Estimates for ideal, clean interfaces

surrogate r2SCAN+rVV10 run on P6₃/mmc Zr(10-11)/P4₂/mnm MoO₂(101) stack finished: work of separation per unit area = 4.25 J m-2
surrogate r2SCAN+rVV10 run on Pm-3m BaMoO3(110) on Fm-3m NaCl(100) (remark: this method failed a lab check: work of separation) finished: work of separation per unit area = 0.55 J m-2
surrogate r2SCAN+rVV10 run on P4/nmm InBi(001)/Fm-3m Pt(111) stack finished: work of separation per unit area = 1.72 J m-2
surrogate r2SCAN+rVV10 run on Fm-3m Al(100)/Im-3m V(110) stack finished: work of separation per unit area = 3.98 J m-2
surrogate r2SCAN+rVV10 run on Fm-3m ZrN(100) on I4/mmm KrF2(112) (remark: this method failed a lab check: work of separation) finished: work of separation per unit area = 5.25 J m-2
surrogate r2SCAN+rVV10 run on I-4 Zr3Te(100) on Cmcm NiB(110) finished: work of separation per unit area = 3.94 J m-2
surrogate r2SCAN+rVV10 run on Pm-3m VTc(110) on Pnma BaH2(001) (remark: this method failed a lab check: work of separation) finished: work of separation per unit area = 1.38 J m-2
surrogate r2SCAN+rVV10 run on Fm-3m TiC(100) on Cmcm ZrGe2(010) finished: work of separation per unit area = 2.3 J m-2
surrogate r2SCAN+rVV10 run on LaPO₄(001) (monazite type) with an AgMg(110) overlayer (remark: this method failed a lab check: a work of adhesion's change between two substrates) finished: interface separation energy = 0.76 J m-2
surrogate r2SCAN+rVV10 run on Im-3m W(110)/Imma BaAg₂(011) stack finished: work of separation per unit area = 2.08 J m-2
surrogate r2SCAN+rVV10 run on Pm-3m YMg(100)/I4/mcm Hf₂Si(101) stack finished: work of separation per unit area = 2.47 J m-2
surrogate r2SCAN+rVV10 run on Fm-3m PbSe(111)/Fd-3m C(111) stack finished: work of separation per unit area = 1.27 J m-2
surrogate r2SCAN+rVV10 run on P4₂/nmc ZrO₂(100)/P2/c YTaO₄(001) stack finished: work of separation per unit area = 1.67 J m-2
surrogate r2SCAN+rVV10 run on Fm-3m Ag(111)/F-43m CuI(100) stack (remark: this method failed a lab check: work of separation) finished: work of separation per unit area = 0.65 J m-2
surrogate r2SCAN+rVV10 run on Fm-3m Pt(111)/R-3m RbYS₂(10-14) stack (remark: this method failed a lab check: work of separation) finished: work of separation per unit area = 1.32 J m-2
surrogate r2SCAN+rVV10 run on Fd-3m MgCu₂(111)/I-42d ZnSnAs₂(110) stack (remark: this method failed a lab check: work of separation) finished: work of separation per unit area = 1.68 J m-2
surrogate r2SCAN+rVV10 run on Im-3m Mo(110) on Pnma CsPbBr3(010) (remark: this method failed a lab check: work of separation) finished: work of separation per unit area = 1.45 J m-2
surrogate r2SCAN+rVV10 run on P63/mmc RhTe(10-10) on P-3m1 Ta2C(01-11) finished: work of separation per unit area = 2.16 J m-2
surrogate r2SCAN+rVV10 run on P6₃/mmc NiSb(0001)/Fm-3m Al(100) stack finished: work of separation per unit area = 3.07 J m-2
surrogate r2SCAN+rVV10 run on P4/mmm MnAl(001) on Cmcm ZrGe2(001) finished: work of separation per unit area = 3.07 J m-2
surrogate r2SCAN+rVV10 run on Pnma Pt₂Ge₃(001)/P4₂/nmc Nb₄O₅(101) stack finished: work of separation per unit area = 2.09 J m-2
surrogate r2SCAN+rVV10 run on P6/mmm YSi2(10-11) on Pm-3m SrHg(100) finished: work of separation per unit area = 1.53 J m-2
surrogate r2SCAN+rVV10 run on P-3m1 PtSe2(0001) on Fm-3m K2O(111) (remark: this method failed a lab check: work of separation) finished: work of separation per unit area = 0.42 J m-2
surrogate r2SCAN+rVV10 run on P63/mmc Pm(0001) on P-62m Pd2Si(0001) finished: work of separation per unit area = 3.49 J m-2